Li8CuN3 (C2/m)
functional: ML-r2SCAN meta-GGA
formation enthalpy: -0.4 eV/atom

TiZr7O16 (P1)
functional: ML-r2SCAN meta-GGA
formation enthalpy: -3.7 eV/atom

Gd<sub>3</sub>MgAlSi<sub>3</sub>O<sub>10</sub>N<sub>2</sub> (I4<sub>1</sub>/a, no. 88)
functional: ML-r2SCAN meta-GGA
formation enthalpy: -3.1 eV/atom

Sc<sub>2</sub>SiSe (Cmcm, no. 63)
functional: ML-r2SCAN meta-GGA
formation enthalpy: -1.3 eV/atom

Na<sub>2</sub>WO<sub>4</sub>·H<sub>2</sub>O (Cc, no. 9)
functional: ML-r2SCAN meta-GGA
formation enthalpy: -1.9 eV/atom

La<sub>3</sub>Ti<sub>6</sub>TlW<sub>3</sub>O<sub>12</sub> (P4mm, no. 99)
functional: ML-r2SCAN meta-GGA
formation enthalpy: -2.6 eV/atom

LaSb<sub>3</sub>O<sub>6</sub>(PO<sub>4</sub>)<sub>2</sub> (R-3m, no. 166)
functional: ML-r2SCAN meta-GGA
formation enthalpy: -2.2 eV/atom

Sc<sub>3</sub>Al<sub>7</sub>Zn<sub>2</sub> (R-3m, no. 166)
functional: ML-r2SCAN meta-GGA
formation enthalpy: -0.4 eV/atom